Values estimated by a neural network for known or invented materials (not first-principles results).

crystal & method & remark & result \\
\hline
In0.1875Ga0.8125As0.125Sb0.875/AlAsSb (Sb content 43.75%) heterostructure, strained to InP (001) & ML-HSE06 + SOC & this method failed a lab check & valence-band offset (In0.1875Ga0.8125As0.125Sb0.875 minus AlAs0.5625Sb0.4375) 0.96 eV \\
ZnTe/CdSSe (Se content 81.25%) heterostructure, strained to In0.125Al0.875As (001) & ML-HSE06 + SOC & this method failed a lab check & valence-band offset (ZnTe minus CdS0.1875Se0.8125) 1.03 eV \\
Hg0.25Mg0.75Te/Zn0.375Cd0.625Te on CdTe(001) & ML-HSE06 + SOC & this method failed a lab check & valence-band offset (Hg0.25Mg0.75Te minus Zn0.375Cd0.625Te) -0.40 eV \\
Si0.875Ge0.03125Sn0.09375/Si0.0625Ge0.9375 on Ge(110) & ML-HSE06 + SOC & this method failed a lab check & valence-band offset (Si0.875Ge0.03125Sn0.09375 minus Si0.0625Ge0.9375) -0.39 eV \\
In0.3125Ga0.6875P0.25Sb0.75/InGaAs (In content 43.75%) heterostructure, strained to Al0.8125Ga0.1875Sb (001) & ML-HSE06 + SOC & this method failed a lab check & valence-band offset (In0.3125Ga0.6875P0.25Sb0.75 minus In0.4375Ga0.5625As) 0.23 eV \\
In0.75Ga0.25As0.375P0.625/AlAs0.25P0.75 on AlSb(001) & ML-HSE06 + SOC & this method failed a lab check & valence-band offset (In0.75Ga0.25As0.375P0.625 minus AlAs0.25P0.75) 0.22 eV \\
CdSe/Zn0.5625Mg0.4375S0.4375Te0.5625 heterostructure, strained to InP (110) & ML-HSE06 + SOC & this method failed a lab check & valence-band offset (CdSe minus Zn0.5625Mg0.4375S0.4375Te0.5625) -0.13 eV \\
InGaAs (In content 25%)/In0.75Al0.25As0.6875Sb0.3125 heterostructure, strained to InP (001) & ML-HSE06 + SOC & this method failed a lab check & valence-band offset (In0.25Ga0.75As minus In0.75Al0.25As0.6875Sb0.3125) -0.28 eV \\
InGaAs (In content 43.75%)/InAlAs (In content 75%) heterostructure, strained to ZnSe (001) & ML-HSE06 + SOC & this method failed a lab check & valence-band offset (In0.4375Ga0.5625As minus In0.75Al0.25As) 0.03 eV \\
In0.3125Ga0.6875As0.1875Sb0.8125/AlGaSb (Al content 56.25%) heterostructure, strained to GaSb (001) & ML-HSE06 + SOC & this method failed a lab check & valence-band offset (In0.3125Ga0.6875As0.1875Sb0.8125 minus Al0.5625Ga0.4375Sb) 0.21 eV \\
Zn0.8125Cd0.1875Se/ZnS0.6875Se0.3125 on Al0.25Ga0.75P(001) & ML-HSE06 + SOC & this method failed a lab check & valence-band offset (Zn0.8125Cd0.1875Se minus ZnS0.6875Se0.3125) 0.56 eV \\
SiGe (Ge content 87.5%)/GaPSb (Sb content 31.25%) heterostructure, strained to Si (001) & ML-HSE06 + SOC & this method failed a lab check & valence-band offset (Si0.125Ge0.875 minus GaP0.6875Sb0.3125) 0.23 eV \\
In0.625Ga0.375As0.6875P0.3125/AlGaAs (Al content 31.25%) heterostructure, strained to InP (001) & ML-HSE06 + SOC & this method failed a lab check & valence-band offset (In0.625Ga0.375As0.6875P0.3125 minus Al0.3125Ga0.6875As) -0.10 eV \\
Cd0.875Mg0.125S/Zn0.5625Cd0.4375Se on Ge(110) & ML-HSE06 + SOC & this method failed a lab check & valence-band offset (Cd0.875Mg0.125S minus Zn0.5625Cd0.4375Se) -0.71 eV \\
InGaP (In content 50%)/GaAsSb (Sb content 93.75%) heterostructure, strained to Ge (110) & ML-HSE06 + SOC & this method failed a lab check & valence-band offset (In0.5Ga0.5P minus GaAs0.0625Sb0.9375) -1.55 eV \\
Al0.0625Ga0.9375Sb/CdS0.5625Se0.4375 on GaSb(110) & ML-HSE06 + SOC & this method failed a lab check & valence-band offset (Al0.0625Ga0.9375Sb minus CdS0.5625Se0.4375) 1.68 eV \\